At the ML-r2SCAN+rVV10 level, In3BiTe3O3 in P1 shows a m_h of 0.76 m₀. According to ML-PBEsol, KCu4Se3 in P4/mmm has an electron-phonon resistivity at 300 K of 77 μΩ·cm. According to ML-HSE06, the LaIn(BO3)2 (10-14) surface in R-3 (from the bulk band edges) has an ionization energy of 7.53 eV. At the ML-r2SCAN+U level, Li6Np2In6O17 in Cc (remark: without LO-TO splitting) shows a highest phonon wavenumber at q = 0 (without LO–TO splitting) of 681 cm⁻¹.